Surrogate-model predictions for possibly hypothetical materials (not calculations).

| formula | functional | remark | result |
|---|---|---|---|
| In0.1875Ga0.8125As0.6875Sb0.3125/AlSb (substrate: In0.125Al0.875Sb(001)) | ML-HSE06+SOC | this method failed a lab check | valence band offset (In0.1875Ga0.8125As0.6875Sb0.3125 relative to AlSb) 0.36 eV |
| Ga0.375In0.625As/Al0.9375In0.0625Sb (substrate: InP(001)) | ML-HSE06+SOC | this method failed a lab check | valence band offset (In0.625Ga0.375As relative to In0.0625Al0.9375Sb) -0.48 eV |
| AlP0.25Sb0.75/InP on InP(001) | ML-HSE06+SOC | this method failed a lab check | valence band offset (AlP0.25Sb0.75 relative to InP) 0.66 eV |
| InAs/In0.75Al0.25P on InP(001) | ML-HSE06+SOC | this method failed a lab check | valence band offset (InAs relative to In0.75Al0.25P) 0.63 eV |
| Ga0.6875In0.3125As/InP (substrate: GaAs0.375Sb0.625(001)) | ML-HSE06+SOC | this method failed a lab check | valence band offset (In0.3125Ga0.6875As relative to InP) 0.51 eV |
| Ga0.4375In0.5625As/AlSb0.75As0.25 (substrate: Al0.8125Ga0.1875Sb(001)) | ML-HSE06+SOC | this method failed a lab check | valence band offset (In0.5625Ga0.4375As relative to AlAs0.25Sb0.75) 0.09 eV |
| Ge/Zn0.6875Mg0.3125Se on GaAs(110) | ML-HSE06+SOC | this method failed a lab check | valence band offset (Ge relative to Zn0.6875Mg0.3125Se) 1.80 eV |
| Al0.5625In0.4375As/Al0.6875In0.3125P (substrate: AlAs0.1875P0.8125(001)) | ML-HSE06+SOC | this method failed a lab check | valence band offset (In0.4375Al0.5625As relative to In0.3125Al0.6875P) 0.79 eV |
| Al0.3125Ga0.6875As0.4375Sb0.5625/Zn0.125Mg0.875S0.9375Te0.0625 (substrate: InP(110)) | ML-HSE06+SOC | this method failed a lab check | valence band offset (Al0.3125Ga0.6875As0.4375Sb0.5625 relative to Zn0.125Mg0.875S0.9375Te0.0625) 1.98 eV |
| InSb/Ga0.0625Al0.9375As (substrate: InP(001)) | ML-HSE06+SOC | this method failed a lab check | valence band offset (InSb relative to Al0.9375Ga0.0625As) 1.50 eV |
| Ge/Hg0.3125Zn0.6875S0.5625Se0.4375 (substrate: InP(110)) | ML-HSE06+SOC | this method failed a lab check | valence band offset (Ge relative to Hg0.3125Zn0.6875S0.5625Se0.4375) 1.33 eV |
| In0.5625Ga0.4375As0.1875P0.8125/In0.125Ga0.875Sb on In0.375Ga0.625Sb(001) | ML-HSE06+SOC | this method failed a lab check | valence band offset (In0.5625Ga0.4375As0.1875P0.8125 relative to In0.125Ga0.875Sb) -0.46 eV |
| MgSe/Mg0.3125Hg0.6875Se (substrate: Ge(110)) | ML-HSE06+SOC | this method failed a lab check | valence band offset (MgSe relative to Hg0.6875Mg0.3125Se) -1.19 eV |
| Al0.6875Ga0.3125P0.375Sb0.625/Hg0.625Zn0.375S0.75Te0.25 (substrate: GaAs(110)) | ML-HSE06+SOC | this method failed a lab check | valence band offset (Al0.6875Ga0.3125P0.375Sb0.625 relative to Hg0.625Zn0.375S0.75Te0.25) 0.60 eV |
| AlSb0.9375P0.0625/In0.5Al0.3125Ga0.1875P (substrate: GaSb(110)) | ML-HSE06+SOC | this method failed a lab check | valence band offset (AlP0.0625Sb0.9375 relative to In0.5Al0.3125Ga0.1875P) 0.43 eV |
| Al0.75Ga0.25Sb/AlAs0.875Sb0.125 on GaAs(001) | ML-HSE06+SOC | this method failed a lab check | valence band offset (Al0.75Ga0.25Sb relative to AlAs0.875Sb0.125) 1.13 eV |
| Hg0.375Cd0.625Se0.5625Te0.4375/CdTe0.875Se0.125 (substrate: CdTe(110)) | ML-HSE06+SOC | this method failed a lab check | valence band offset (Hg0.375Cd0.625Se0.5625Te0.4375 relative to CdSe0.125Te0.875) 0.03 eV |
| Ga0.375Al0.625As/Mg0.6875Zn0.3125Se (substrate: GaAs(001)) | ML-HSE06+SOC | this method failed a lab check | valence band offset (Al0.625Ga0.375As relative to Zn0.3125Mg0.6875Se) 1.25 eV |
| In0.125Al0.25Ga0.625N/GaN (substrate: In0.1875Al0.8125N(0001)) | ML-HSE06+SOC | this method failed a lab check | valence band offset (In0.125Al0.25Ga0.625N relative to GaN) -0.02 eV |
| GaAs0.0625P0.9375/Al0.4375Ga0.5625As on AlAs0.9375Sb0.0625(001) | ML-HSE06+SOC | this method failed a lab check | valence band offset (GaAs0.0625P0.9375 relative to Al0.4375Ga0.5625As) 0.03 eV |
| In0.25Al0.5625Ga0.1875N/In0.1875Al0.375Ga0.4375N (substrate: ZnO(0001)) | ML-HSE06+SOC | this method failed a lab check | valence band offset (In0.25Al0.5625Ga0.1875N relative to In0.1875Al0.375Ga0.4375N) -0.07 eV |
| Ge0.25Si0.75/ZnSe (substrate: Ge(001)) | ML-HSE06+SOC | this method failed a lab check | valence band offset (Si0.75Ge0.25 relative to ZnSe) 0.94 eV |
| Ga0.5625In0.4375As/Ge (substrate: InP(001)) | ML-HSE06+SOC | this method failed a lab check | valence band offset (In0.4375Ga0.5625As relative to Ge) -0.61 eV |
| CdTe/Hg0.5Cd0.5Se0.1875Te0.8125 (substrate: Zn0.4375Mg0.5625Te(110)) | ML-HSE06+SOC | this method failed a lab check | valence band offset (CdTe relative to Hg0.5Cd0.5Se0.1875Te0.8125) -0.13 eV |
| InAs/Mg0.3125Hg0.6875S (substrate: InP(001)) | ML-HSE06+SOC | this method failed a lab check | valence band offset (InAs relative to Hg0.6875Mg0.3125S) 1.06 eV |
| In0.3125Al0.4375Ga0.25N/Al0.8125In0.1875N (substrate: GaN(0001)) | ML-HSE06+SOC | this method failed a lab check | valence band offset (In0.3125Al0.4375Ga0.25N relative to In0.1875Al0.8125N) 0.37 eV |
| ZnO/In0.3125Al0.4375Ga0.25N (substrate: Al0.1875Ga0.8125N(0001)) | ML-HSE06+SOC | this method failed a lab check | valence band offset (ZnO relative to In0.3125Al0.4375Ga0.25N) 0.03 eV |
| In0.375Ga0.625As0.3125P0.6875/GaSb0.25As0.75 (substrate: Al0.625Ga0.375P(110)) | ML-HSE06+SOC | this method failed a lab check | valence band offset (In0.375Ga0.625As0.3125P0.6875 relative to GaAs0.75Sb0.25) -0.68 eV |
| Cd0.75Zn0.25Se/Ga0.625Al0.375Sb (substrate: GaSb(001)) | ML-HSE06+SOC | this method failed a lab check | valence band offset (Zn0.25Cd0.75Se relative to Al0.375Ga0.625Sb) -1.28 eV |
| Al0.1875In0.8125Sb/In0.5625Al0.3125Ga0.125Sb (substrate: In0.875Ga0.125Sb(001)) | ML-HSE06+SOC | this method failed a lab check | valence band offset (In0.8125Al0.1875Sb relative to In0.5625Al0.3125Ga0.125Sb) -0.01 eV |
| Cd0.625Zn0.375Se/ZnTe0.9375Se0.0625 (substrate: Zn0.625Cd0.375Se(001)) | ML-HSE06+SOC | this method failed a lab check | valence band offset (Zn0.375Cd0.625Se relative to ZnSe0.0625Te0.9375) -0.94 eV |
| In0.5Ga0.5As/Al0.4375Ga0.5625As0.9375Sb0.0625 on InP(001) | ML-HSE06+SOC | this method failed a lab check | valence band offset (In0.5Ga0.5As relative to Al0.4375Ga0.5625As0.9375Sb0.0625) 0.01 eV |